Machine-learning estimates, not calculations

formula	case	method	energy released by the reaction C_Al(-3) + Li_i(+1) → C_Al–Li_i(-2) [eV]
α-Al2O3	substitutional C on the Al site as a nearest neighbour of an extra Li atom between lattice sites	estimated HSE06	2.75